Output of a DFT surrogate for real and hypothetical materials (not calculations).

- RaLaAgSe<sub>3</sub> [Cmcm, orthorhombic]: ML-HSE06 hybrid DFT optical dielectric constant 6.10
- Ba2TiTe4 [P21/m]: ML-r2SCAN+rVV10 and PBEsol optical dielectric constant 7.98
- CsRbIn<sub>2</sub>F<sub>6</sub> [Fm-3m, cubic]: ML-r2SCAN meta-GGA optical dielectric constant 2.62
- Ca<sub>3</sub>Al<sub>2</sub>Sb<sub>4</sub> [Pnma, orthorhombic]: ML-HSEsol optical dielectric constant 10.6